Surrogate-model predictions (not calculations).

At the ML-r2SCAN level, tetragonal Ta-Cu-Zn compound Ta2CuZn in P4mm shows a bulk modulus K of 173 GPa.